Surrogate-model predictions

{"formula": "ordered Hf₀.₅Zr₀.₅O₂", "sg": "Pc, no. 7", "case": "Liᵢ-Na_Hf, alloy in an ordered configuration", "xc": "surrogate HSE06", "E_b (energy released on pairing) for E_F at the CBM [eV]": 0.46}
{"formula": "diamond-cubic Si", "case": "gallium interstitial migration, charge state +3", "xc": "surrogate r²SCAN", "migration barrier [eV]": 1}
{"formula": "4H-SiC", "case": "Niᵢ-S_C", "xc": "ML-HSE06", "E_b (energy released on pairing) for S_C•• + Niᵢ× -> (S_C–Niᵢ)•• [eV]": 0.12}
{"formula": "beta-Ga2O3", "sg": "C2/m", "case": "S on O's site next to interstitial N", "xc": "ML-estimated HSE06", "E_b (energy released on pairing) for E_F at midgap [eV]": 0.23}